Formula  Method  Remark  Young's modulus [GPa]
amorphous Si–K–Hf–O (21.5 at.% Si, 10 at.% K, 6.9 at.% Hf and 61.7 at.% O)  ML-r2SCAN+rVV10  a learned potential made the glass  52.3
amorphous Ag56In32Ga12 oxide  ML-r2SCAN+rVV10  a learned potential made the glass  76
amorphous As71Ge14Te7S8  ML-r2SCAN+rVV10  a learned potential made the glass  31.4
amorphous FeBC (atomic ratio Fe:B:C = 77:18:5)  ML-r²SCAN  a learned potential made the glass; the modulus is about 15% above a fully relaxed glass's  179